Machine-learned estimates follow: all values approximate what the named method would give, and none is a calculation or measurement. Some random noise has been added.

Evaluating the capture energy (drop in energy on adding one neutral interstitial to the neutral cluster) for a vacancy with two Mg on neighbouring lattice sites in silicon after capturing the H interstitial with ML-estimated HSE06 gives 2.4 eV.
For interstitial Ta in the first coordination shell of a single W interstitial in SiGe (F-43m) (remark: all defects neutral), the defect-pair binding energy at the ML-estimated HSE06 level of theory is 0.6 eV.
We consider Pt occupying one Si site as a nearest neighbour of Pt substituting for Si in silicon, for which the ML-estimated HSE06 neutral complex binding energy is 0.3 eV.
Note that the ML-estimated r2SCAN film-substrate work of separation (including relaxation, with the impurity remaining on the surface where it is more stable) for the Ga(010)/Y2O3(110) (bixbyite structure) stack with N at a dose of 3.8e14 cm^-2 between the layers (remark: not checked against measurements) is 1.3 J/m².
For the segregation energy (best interface site versus semiconductor bulk, negative values favour pile-up) for Zr at an interstitial site at the IrGe (MnP type)/Si(111) interface (remark: an idealized interface), the ML-estimated r2SCAN value is about -3.77 eV.
For Fe at an interstitial site next to the Ag interstitial in Si, ML-estimated HSE06 gives the binding energy (cost of moving the two defects far apart, all species neutral) as 0.60 eV.
For the neutral-state binding energy of substitutional Li on the Ge site next to an extra W atom between lattice sites in SiGe (F-43m), ML-estimated HSE06 yields about 2.0 eV.
Our ML-estimated r2SCAN estimate of the bulk-to-interface transfer energy (dopant energy at the best interface site minus that in the semiconductor) for Cr (bcc) on Ge(001) with an interstitial W atom at the interface (remark: an idealized interface) is -4.2 eV.
For Pt on the Sn sublattice and P at a site normally held by O on neighbouring sites in rutile SnO2, the ML-estimated HSE06 association energy (energy released on pairing, with all species neutral) is about 1.9 eV.
The ML-estimated r2SCAN data give the relaxed adhesion energy (work per area to split the interface, minimized over which surface keeps the impurity) for the Al(111)/TiSi-ended Ti5Si3(0001) (Mn5Si3 structure) junction incorporating Mn at an areal density of 6.3 nm^-2 (remark: not checked against measurements) as 3.1 J/m2.
ML-estimated r2SCAN+rVV10 puts the work of adhesion (energy per area to part the interface into relaxed surfaces, leaving the impurity where the energy is lower) for Rh(001) deposited over O at a dose of 3.2e14 cm^-2 on SiC(10-10) (4H structure) (remark: this method failed its lab check) at 3.2 J/m2.
Note on the Ru interstitial placed at the Zr2Ag (relaxed from COD 1509570)-on-Si(001) interface (remark: an idealized interface): segregation energy (dopant energy at the best interface site minus that inside the semiconductor) with ML-estimated r2SCAN is -2.0 eV.
